- V2Zn(001) surface (P2_12_12): ML-r²SCAN WF 4.3 eV
- Y8Cr7In16RhSe6S42 (P1): ML-r²SCAN formation energy from the elements -1.2 eV atom⁻¹
- CaHf2F11(010) surface (Ibam): an ML model of the study of adsorption in HSE06+D4 (starting from r²SCAN's structures) CO adsorption energy (HSE06+D4) -1.0 eV
- niobium-silicon-tellurium glass (12 at.% Nb, 60 at.% Si and 28 at.% Te): ML-r²SCAN with HSE06's shift (remark: a learned potential made the glass; this method failed a lab check) estimated Tauc gap 1.2 eV
- Pr2Ge2O7 (P-1): ML-HSE formation energy from the elements -2.6 eV atom⁻¹
- YAl0.25In0.75O3–KTaO3 heterointerface, strained to GdScO3 (001): an ML model of a dielectric-dependent hybrid with spin–orbit coupling (remark: this method failed a lab check) barrier height for holes going from YAl0.25In0.75O3 to KTaO3 0.2 eV
- glassy zirconium-cobalt (81 at.% Zr and 19 at.% Co): ML-r²SCAN (remark: a learned potential made the glass) energy of formation ΔEf 0.0 eV atom⁻¹
- Sb (I4_1/amd), Zn as a dilute alloying solute: ML-r²SCAN enthalpy of dissolution of the solute from its elemental form 0.2 eV